According to an ML model of a dielectric-dependent hybrid+SOC, PbHfO3/Sr0.5Ca0.5Zr0.75Ti0.25O3 on SrHfO3(001) (remark: this method failed a lab check) has a band offset VBM(PbHfO3) − VBM(Sr0.5Ca0.5Zr0.75Ti0.25O3) of 1.08 eV.

According to an ML model of a dielectric-dependent hybrid+SOC, an AgNbO3/LaAlO3 heterostructure on Ba0.5Pb0.5TiO3(001) (remark: this method failed a lab check) has a band offset VBM(AgNbO3) − VBM(LaAlO3) of 0.72 eV.

At the ML model of a dielectric-dependent hybrid+SOC level, a Sr0.5Ca0.5SnO3/AgTaO3 heterostructure on SrHfO3(001) (remark: this method failed a lab check) shows a band offset VBM(Sr0.5Ca0.5SnO3) − VBM(AgTaO3) of -1.16 eV.

At the ML model of a dielectric-dependent hybrid+SOC level, SrSn0.25Ti0.75O3/SrSnO3 on SrTiO3(001) (remark: this method failed a lab check) shows a band offset VBM(SrSn0.25Ti0.75O3) − VBM(SrSnO3) of 0.75 eV.

At the ML model of a dielectric-dependent hybrid+SOC level, SrZrO3/SrSnO3 on CaSnO3(001) (remark: this method failed a lab check) shows a band offset VBM(SrZrO3) − VBM(SrSnO3) of 0.27 eV.

At the ML model of a dielectric-dependent hybrid+SOC level, β-Al1.25Ga0.75O3/β-Al1.25In0.5Ga0.25O3 on β-Al0.25Ga1.75O3(−201) (remark: this method failed a lab check) shows a band offset VBM(β-Al1.25Ga0.75O3) − VBM(β-Al1.25In0.5Ga0.25O3) of -0.41 eV.

According to an ML model of a dielectric-dependent hybrid+SOC, β-Al1.25In0.5Ga0.25O3/β-Ga2O3 on β-Al0.75In0.5Ga0.75O3(−201) (remark: this method failed a lab check) has a band offset VBM(β-Al1.25In0.5Ga0.25O3) − VBM(β-Ga2O3) of -0.01 eV.

At the ML model of a dielectric-dependent hybrid+SOC level, a β-Al0.75Ga1.25O3/β-AlGaO3 heterostructure on β-Al0.25In0.25Ga1.5O3(001) (remark: this method failed a lab check) shows a band offset VBM(β-Al0.75Ga1.25O3) − VBM(β-AlGaO3) of 0.06 eV.